Surrogate-model predictions

Task: estimate the ML-predicted r²SCAN+rVV10 result for a cubic Ir (100)/rhombohedral CaCN₂ (011̄2) junction (remark: this method failed a lab check: work of separation).
Answer: interfacial work of separation 1.36 J m-2

Task: estimate the ML-predicted r²SCAN+rVV10 result for a film of Ir (001) on AlF₃ (101̄0) (remark: this method failed a lab check: a work of adhesion's change between two substrates).
Answer: interfacial work of separation 0.28 J m-2

Q: What does ML-predicted r²SCAN+rVV10 give for a tetragonal ZrS (001)/cubic GaP (100) junction (remark: this method failed a lab check: work of separation)?
A: The interfacial work of separation is 0.43 J m-2.

Task: estimate the ML-predicted r²SCAN+rVV10 result for a cubic Au (110)/hexagonal Nb₃Te₄ (101̄0) junction.
Answer: interfacial work of separation 1.52 J m-2

Q: What does ML-predicted r²SCAN+rVV10 give for a film of Co (0001) on NbN (110) (remark: this method has passed no lab check, and failed one on pairs that react)?
A: The interfacial work of separation is 3.79 J m-2.

Task: estimate the ML-predicted r²SCAN+rVV10 result for a rhombohedral Pd₂₀Te₇ (011̄2)/cubic FeCo (110) junction.
Answer: interfacial work of separation 2.85 J m-2

Task: estimate the ML-predicted r²SCAN+rVV10 result for Fd-3m YRh2(110) on Pnma BaCeO3(001) (remark: this method failed a lab check: work of separation).
Answer: interfacial work of separation 2.01 J m-2

Q: What does ML-predicted r²SCAN+rVV10 give for a rhombohedral Al₂O₃ (011̄2)/tetragonal BaTe₃ (100) junction?
A: The interfacial work of separation is 0.32 J m-2.

Task: estimate the ML-predicted r²SCAN+rVV10 result for a cubic BeS (110)/rhombohedral Th₃N₄ (0001) junction.
Answer: interfacial work of separation 1.21 J m-2

Task: estimate the ML-predicted r²SCAN+rVV10 result for a cubic NiSi₂ (110)/orthorhombic P (010) junction (remark: this method failed a lab check: work of separation).
Answer: interfacial work of separation 0.42 J m-2

Task: estimate the ML-predicted r²SCAN+rVV10 result for an orthorhombic Ca₂GeO₄ (100)/hexagonal BeO (101̄0) junction.
Answer: interfacial work of separation 0.83 J m-2

Task: estimate the ML-predicted r²SCAN+rVV10 result for a cubic TiIr₃ (111)/hexagonal PbI₂ (0001) [4H polytype] junction (remark: this method failed a lab check: work of separation).
Answer: interfacial work of separation 0.69 J m-2